Surrogate-model predictions

W<sub>2</sub>B (211) deposited on CuAu<sub>3</sub> (100) / estimated r2SCAN+rVV10 / W<sub>sep</sub>: 3.72 J m-2
YRh<sub>2</sub> (111) deposited on CdCN<sub>2</sub> (01-12) / estimated r2SCAN+rVV10 (remark: this method failed a lab check: work of separation) / W<sub>sep</sub>: 1.64 J m-2
Fe(110) on MoC(10−10) (tungsten carbide structure) / estimated r2SCAN+rVV10 (remark: this method has passed no lab check, and failed one on pairs that react) / W<sub>sep</sub>: 5.58 J m-2
HoRh (100) deposited on Zn<sub>2</sub>SnO<sub>4</sub> (010) [spinel (110)] / estimated r2SCAN+rVV10 (remark: this method failed a lab check: work of separation) / W<sub>sep</sub>: 3.99 J m-2
ScAs (100) deposited on cubic TaN (100) / estimated r2SCAN+rVV10 / W<sub>sep</sub>: 1.52 J m-2
Fm-3m Ir(100) on Fm-3m Na2S(111) / estimated r2SCAN+rVV10 (remark: this method failed a lab check: work of separation) / W<sub>sep</sub>: 0.77 J m-2
R-3m PdCoO2(01-12) on Fm-3m Cs2TeCl6(110) / estimated r2SCAN+rVV10 (remark: this method failed a lab check: work of separation) / W<sub>sep</sub>: 0.42 J m-2
ScSb (100) deposited on CoGa<sub>3</sub> (001) / estimated r2SCAN+rVV10 / W<sub>sep</sub>: 1.92 J m-2
P63/mmc AuSn(0001) on P-6m2 ZrTe(10-10) / estimated r2SCAN+rVV10 / W<sub>sep</sub>: 1.1 J m-2
SiS<sub>2</sub> (010) deposited on CaTiO<sub>3</sub> (010) / estimated r2SCAN+rVV10 / W<sub>sep</sub>: 0.39 J m-2
NbC (100) deposited on MgPd (111) / estimated r2SCAN+rVV10 / W<sub>sep</sub>: 2.18 J m-2
Pt (100) deposited on CuRhO<sub>2</sub> (01-12) / estimated r2SCAN+rVV10 (remark: this method failed a lab check: work of separation) / W<sub>sep</sub>: 2.5 J m-2
P212121 BaSiO3(001) on P-3m1 MgO2H2(0001) / estimated r2SCAN+rVV10 / W<sub>sep</sub>: 0.7 J m-2
Sb<sub>2</sub>Te (0001) deposited on Ca<sub>2</sub>AsI (0001) / estimated r2SCAN+rVV10 (remark: this method failed a lab check: work of separation) / W<sub>sep</sub>: 0.18 J m-2
Ti<sub>2</sub>AlN (10-10) deposited on Bi (0001) / estimated r2SCAN+rVV10 / W<sub>sep</sub>: 1.13 J m-2
YGe (001) deposited on BeO (10-10) / estimated r2SCAN+rVV10 (remark: this method failed a lab check: work of separation) / W<sub>sep</sub>: 0.94 J m-2